Estimated by a model fitted to DFT

ML-estimated HSE06 hybrid DFT gives the potassium–lithium complex (KHf–LiHf) in monoclinic HfO2 (remark: shallow levels aren't counted) a (-/2-) level relative to the valence band maximum of 1.34 eV.